{"compound": "Sc3PtAg2", "space_group": "Cmmm", "method": "ML-DFT-r2SCAN", "α_s (opaque sample) [%]": 40.6}
{"compound": "Ni2AuAl3", "space_group": "P4/mmm", "method": "ML-DFT-r2SCAN", "interband ε_2 at 3 eV": 12.3}
{"compound": "AgCrP2O8(1 0 -1) surface", "space_group": "C2/m, monoclinic", "method": "ML-DFT-r2SCAN", "occupied surface-state level above the bulk VBM [eV]": 0.147}
{"compound": "Sn2AlLa8", "space_group": "C2/m, monoclinic", "method": "ML-DFT-r2SCAN", "resistivity–mean free path product along the worst axis [×10⁻¹⁶ Ω m²]": 34.4}
{"compound": "Li2CuGa2", "space_group": "R-3m", "method": "ML-DFT-r2SCAN", "modulus of elasticity [GPa]": 106}
{"compound": "MoTa3Se2", "space_group": "P4mm, tetragonal", "method": "ML-DFT-r2SCAN", "magnetic moment per atom [Bohr magnetons per atom]": 0.000}
{"compound": "SnTi3N", "space_group": "Cmcm, orthorhombic", "method": "ML-DFT-r2SCAN", "stiffness coefficient c44 [GPa]": 70.4}
{"compound": "Ni2Zn2H", "space_group": "Cmce", "method": "ML-DFT-r2SCAN", "400–700 nm absorption cross section per volume of a sphere in water in the small-particle limit [μm²/μm³]": 19.8}
{"compound": "OsTl2Na2O6", "space_group": "P-1, triclinic", "method": "ML-DFT-r2SCAN", "shear sound velocity [km s⁻¹]": 1.66}
{"compound": "PdCuGe", "space_group": "P-62m, hexagonal", "method": "ML-DFT-r2SCAN", "mean phonon frequency [cm-1]": 137}
{"compound": "Sn2Ag6Ga3Hf14B3O44", "space_group": "P1, triclinic", "method": "ML-DFT-r2SCAN", "energy distance from the lowest conduction band to the next [eV]": 0.90}
{"compound": "O12H14N4", "space_group": "P-1", "method": "ML-r2SCAN with spin–orbit coupling", "α (VB spin splitting) [eV Å]": 0.0000}
{"compound": "RuOsBaO6", "space_group": "P312, trigonal", "method": "ML-DFT-r2SCAN", "heat of formation with spin-orbit effects included [eV/atom]": -1.67}
{"compound": "PbMnBaF6", "space_group": "P3, trigonal", "method": "ML-r2SCAN+U", "effective mass of holes in the a–b plane [m0]": 20.7}
{"compound": "Fe2Y2O7", "space_group": "Fd-3m, cubic", "method": "ML-DFT-r2SCAN", "atomization energy per atom [eV/atom]": 5.94}
{"compound": "Ti4OC2P", "space_group": "P-6m2, hexagonal", "method": "ML-DFT-r2SCAN", "stiffness coefficient c11 [GPa]": 383}